# Machine-learning estimates for known or invented materials

ML-hybrid DFT (HSE06) run on AgTbSe2 (silver terbium selenide) (R-3m), (10-11) slab, from the bulk band edges (remark: 4f levels left out) finished: ionization energy = 5.75 eV
an ML model of the study of adsorption in HSE06+D4 (starting from r²SCAN's structures) run on intermetallic Y2PtAu(10-1) slab (P21/m) finished: hydrogen adsorption energy E_ads at the HSE06-D4 level = -0.63 eV
ML-DFT (r2SCAN) run on Bi4CdScBrO8 (P4/mmm), for T = 300 K finished: isotopically pure lattice thermal conductivity = 4.2 W m-1 K-1
ML-r²SCAN+rVV10 with HSE06 band edges run on monolayer Bi2Se3 on TaC(100) (remark: this method failed a lab check) finished: n-type Schottky barrier height = -0.89 eV
ML-r²SCAN+rVV10 run on Ru3S (ruthenium sulfide) (R-3m), (10-14) slab finished: workfunction = 4.79 eV
ML-r²SCAN+rVV10 run on KGe3P3 (Pmc21) finished: m_h* = 0.97 m₀
ML-r²SCAN+rVV10 with HSE06 band edges run on C2 BaTi2O5(10-1) on R-3m Al4C3(0001) finished: valence band offset (BaTi2O5 relative to Al4C3) = -2.54 eV
an ML model of a dielectric-dependent hybrid + SOC run on La0.5Y0.5ScO3/KTa0.75Sb0.25O3 on LaAl0.75In0.25O3(001) (remark: this method failed a lab check) finished: valence band offset (La0.5Y0.5ScO3 relative to KTa0.75Sb0.25O3) = 0.48 eV
ML-HSE06 with spin-orbit coupling where it matters run on Zn4Se3Cl2 (Pmmn) finished: conduction-band effective mass = 0.256 m₀
ML-DFT-PBEsol run on Ti6AlAg6Sb3 (P-3m1), (0001) surface finished: surface energy σ = 0.85 J m⁻²
ML-r²SCAN+rVV10, quasi-harmonic to first order run on ZnNb4Mg3Te3N (Pm) finished: r2SCAN-calculated average linear thermal expansivity at room temperature = 10.7 ×10⁻⁶ K⁻¹
ML-r²SCAN+rVV10 run on Fd-3m Si(111) on P-3m1 CaCd2As2(0001), fit 2 (remark: this method failed a lab check) finished: work of separation = 1.46 J m⁻²